Predictions of a model fitted to DFT for known or invented materials.

Calculations on Mg6Zn3Ir2Ru (space group Pmn21) with ML-DFT (r2SCAN) yield a Debye characteristic temperature of 320 K. Calculations on tetragonal K2Al2CdPo4S (space group No. 140) with ML-r2SCAN+rVV10 yield a Debye characteristic temperature of 164 K. Calculations on tetragonal TiRuRhGa (space group No. 99) with ML-DFT (r2SCAN) yield a Debye characteristic temperature of 469 K. With ML-DFT (r2SCAN), we obtain for monoclinic Ti4NbRu (space group No. 12) a Debye characteristic temperature of 397 K. Calculations on rhombohedral CaSi(BO3)2 (space group No. 148) with ML-DFT (r2SCAN) yield a Debye characteristic temperature of 801 K. With ML-DFT (r2SCAN), we obtain for hexagonal La3Ni2CuSn3 (space group No. 189) a Debye characteristic temperature of 263 K. Calculations on tetragonal ordered Rb0.25K0.25Na0.5Li3SiO4 (space group No. 87) with ML-DFT (r2SCAN) yield a Debye characteristic temperature of 608 K. With ML-DFT (r2SCAN), we obtain for hexagonal Cu2PdP2 (space group No. 194) a Debye characteristic temperature of 300 K. With ML-DFT (r2SCAN), we obtain for orthorhombic Ca3Ni2Sn7 (space group No. 65) a Debye characteristic temperature of 231 K. With ML-DFT (r2SCAN), we obtain for monoclinic Cr3CoAs4 (space group No. 6) a Debye characteristic temperature of 404 K. With ML-r2SCAN+rVV10, we obtain for Si(SeO4)2 (space group C2/m) a Debye characteristic temperature of 305 K. Calculations on rhombohedral KSn2SeS3 (space group No. 166) with ML-r2SCAN+rVV10 yield a Debye characteristic temperature of 212 K. Calculations on tetragonal CdAl (space group No. 129) with ML-r2SCAN+rVV10 yield a Debye characteristic temperature of 247 K. Calculations on orthorhombic SnTiO4 (space group No. 65) with ML-DFT (r2SCAN) yield a Debye characteristic temperature of 654 K. Calculations on Ta4Fe2C (space group Pbam) with ML-DFT (r2SCAN) yield a Debye characteristic temperature of 380 K. Calculations on tetragonal ScAg3 (space group No. 139) with ML-DFT (r2SCAN) yield a Debye characteristic temperature of 258 K.